Estimated by a model fitted to DFT

IGZO in P2/m, vanadium interstitial complexed with Li substituting for Zn, modeled as an ordered alloy by ML-estimated DFT-HSE06 (remark: shallow levels aren't counted) => transition level above valence band (+2/+1) 2.29 eV
CuAu-I ordered InGaAs2 in P-4m2, C on As's site next to Cu on Ga's site, an ordered alloy by estimated DFT-HSE06 => binding energy (positive if they attract) (Fermi level at mid-gap) -0.47 eV